Estimates for ideal, clean interfaces

formula  method  remark  result
Au(100) deposited on zinc-blende BN(110)  estimated r2SCAN+rVV10  this method failed a lab check: work of separation  interface separation energy 0.7 J/m²
LaRhO<sub>3</sub>(001) deposited on CaZrO<sub>3</sub>(001)  estimated r2SCAN+rVV10  -  interface separation energy 3.18 J/m²
Pt(110) deposited on MnPt(110)  estimated r2SCAN+rVV10  -  interface separation energy 4.39 J/m²
Pm(0001) deposited on Ti<sub>5</sub>Si<sub>3</sub>(0001)  estimated r2SCAN+rVV10  -  interface separation energy 2.84 J/m²
P-3m1 MgO2H2(0001) on Pbcm PbO(100)  estimated r2SCAN+rVV10  -  interface separation energy 0.29 J/m²
NaMgF<sub>3</sub>(101) deposited on Ba<sub>3</sub>GeO(010)  estimated r2SCAN+rVV10  -  interface separation energy 0.88 J/m²
R-3m B6P(10-11) on Fm-3m HfO2(110)  estimated r2SCAN+rVV10  -  interface separation energy 1.65 J/m²
CuPd(110) coating on Ti-terminated Ti<sub>2</sub>SC(0001)  estimated r2SCAN+rVV10  this method has passed no lab check, and failed one on pairs that react  work of interfacial separation per unit area 4.65 J/m²
ThIr<sub>5</sub>(11-21) deposited on Ca<sub>2</sub>V<sub>2</sub>O<sub>7</sub>(001)  estimated r2SCAN+rVV10  this method failed a lab check: work of separation  interface separation energy 2.03 J/m²
HoS(100) deposited on Cr<sub>5</sub>B<sub>3</sub>(001)  estimated r2SCAN+rVV10  -  interface separation energy 3.06 J/m²
K2PtCl6(110) deposited on SiGe(110)  estimated r2SCAN+rVV10  -  interface separation energy 0.77 J/m²
Pd<sub>3</sub>B(001) deposited on CuBSe<sub>2</sub>(101)  estimated r2SCAN+rVV10  this method failed a lab check: work of separation  interface separation energy 1.61 J/m²